crystal; space group; functional; static ε_r
Cs3TaSe4; Pnma; ML-r²SCAN and r²SCAN+rVV10; 7.0
Ba3Ge2Si2Te; Cm; ML-r²SCAN; 16.4
Sr2MnOS3; P2; ML-r²SCAN; 14.6
K2Ni6Po4Ge3Se9; Pbcm; ML-r²SCAN and r²SCAN+rVV10; 16.1
Ra2Nb2WO10; R3c; ML-r²SCAN; 35.0
Au2Ga2Se3S; C2; ML-r²SCAN and HSE06; 9.6
BaSrZnS3; Pm; ML-r²SCAN; 12.3
RbCrTe2; R-3m; ML-r²SCAN and HSE06; 11.3
Sc3Mn5BO14; Pnma; ML-r²SCAN+U and HSE06; 16.0
Co3MnO4; Pmn2_1; ML-r²SCAN+U and HSE06; 9.1
CsPTeO5; P-1; ML-r²SCAN; 10.0
Na2HgS2; Pbca; ML-r²SCAN and r²SCAN+rVV10; 7.3
Zn2AuSbO6; Cc; ML-r²SCAN; 12.0
TaPb2AuO4F2; C2/c; ML-r²SCAN; 33.6
ScAlTe3; Cmc2_1; ML-r²SCAN and r²SCAN+rVV10; 12.5
Lu2VO5; C2/m; ML-r²SCAN+U and HSE06; 13.6
Ag2CaSiSe4; I-4; ML-r²SCAN; 9.8
SrCaW2O8; I-4m2; ML-r²SCAN; 7.4
PbCuCrS3; Pnma; ML-r²SCAN and r²SCAN+rVV10; 26.5
HfTi2Ge6N12; Pc; ML-r²SCAN and HSE06; 15.6
cobalt diphosphide (CoP2); P2_1/c; ML-r²SCAN; 29.4
Li2PbBr4; Cmmm; ML-HSEsol; 20.4
Ti2Pt2AlSb; I-42d; ML-r²SCAN0; 21.0
CaRbVO4; Pnma; ML-r²SCAN; 9.0